Surrogate-model predictions

Compound  Method  Remark  Interfacial work of separation [J/m^2]
Mg(0001) deposited on MoO2(100)  surrogate r2SCAN+rVV10  this method has passed no lab check, and failed one on pairs that react  1.87
full-Heusler Co2MnAl(100) grown on tetragonal Ti4O5(001)  surrogate r2SCAN+rVV10  -  2.85
Pm-3n Nb3Au(100) on Cmcm ZrSi2(010)  surrogate r2SCAN+rVV10  -  4.81
Pnma Ni2Ge(100) on R-3c Fe2O3(01-12)  surrogate r2SCAN+rVV10  this method failed a lab check: work of separation  1.61
monoclinic Pt3Si(11-1) grown on face-centered cubic Al(100)  surrogate r2SCAN+rVV10  -  3.68
tetragonal Cu2ZnSiTe4(110) grown on rhombohedral InSe(0001)  surrogate r2SCAN+rVV10  -  0.25
CsCl-type VTc(110) grown on delafossite PtCoO2(01-12)  surrogate r2SCAN+rVV10  -  3.72
Imm2 Cu2SnTe3(101) on Pnma ThS2(001)  surrogate r2SCAN+rVV10  this method failed a lab check: work of separation  0.76
orthorhombic TiSi(210) grown on orthorhombic NiSi(011)  surrogate r2SCAN+rVV10  -  2.87
Fd-3m YRh2(110) on Pnma GdAlO3(001)  surrogate r2SCAN+rVV10  this method failed a lab check: work of separation  2.12
hexagonal Co(10-10) grown on TiO2(101) [I4_1/amd]  surrogate r2SCAN+rVV10  this method failed a lab check: work of separation  1.31
β-Co(111) grown on hexagonal Ti(10-10)  surrogate r2SCAN+rVV10  -  4.91
CrSi2-type NbGe2(10-10) grown on face-centered cubic Al(110)  surrogate r2SCAN+rVV10  -  3.13
Sr(111) deposited on MoSi2(001)  surrogate r2SCAN+rVV10  this method has passed no lab check, and failed one on pairs that react  2.23
cubic ZnS(111)B grown on cubic ScN(100)  surrogate r2SCAN+rVV10  -  0.92
cubic La2O3(110) grown on orthorhombic perovskite YScO3(001)  surrogate r2SCAN+rVV10  -  1.69
La(111) deposited on BaSO4(100)  surrogate r2SCAN+rVV10  this method failed a lab check: a work of adhesion's change between two substrates  0.99
bct In(001) grown on orthorhombic Pd3S(111)  surrogate r2SCAN+rVV10  -  2.86
La(001) deposited on Al-terminated Ta2AlC(0001)  surrogate r2SCAN+rVV10  this method has passed no lab check, and failed one on pairs that react  2.32
face-centered cubic Pb(111) grown on cubic PrH2(111)  surrogate r2SCAN+rVV10  -  0.99
cubic V3Si(100) grown on tetragonal TiAl3(101)  surrogate r2SCAN+rVV10  -  3.92
γ-Ni(111) grown on tetragonal BaWO4(101)  surrogate r2SCAN+rVV10  this method failed a lab check: work of separation  0.59
monoclinic Ba2ZnO3(001) grown on orthorhombic SrHfO3(010)  surrogate r2SCAN+rVV10  -  1.81
cubic ScAl3(100) grown on tetragonal InGaP2(001) [zincblende (100)]  surrogate r2SCAN+rVV10  this method failed a lab check: work of separation  1.73
rhombohedral RbErS2(0001) grown on rhombohedral Th3N4(01-15)  surrogate r2SCAN+rVV10  -  0.32
bct In(110) grown on tetragonal CuAl2(101)  surrogate r2SCAN+rVV10  -  1.54
orthorhombic SrCO3(001) grown on monoclinic HfS3(001)  surrogate r2SCAN+rVV10  -  0.29
Cmcm HfGe2(010) on R-3m Sr3V2O8(01-12)  surrogate r2SCAN+rVV10  this method failed a lab check: work of separation  1.11
hexagonal MnBi(10-10) grown on trigonal SrMg2N2(0001)  surrogate r2SCAN+rVV10  this method failed a lab check: work of separation  0.62
L12 NbRh3(110) grown on ζ-Fe2N-type W2C(010)  surrogate r2SCAN+rVV10  -  5.05
full-Heusler Co2FeAl(111) grown on cubic AlP(111)B  surrogate r2SCAN+rVV10  this method failed a lab check: work of separation  3.14
tetragonal Ba4As2O(001) grown on monoclinic Y2Si2O7(110)  surrogate r2SCAN+rVV10  -  0.85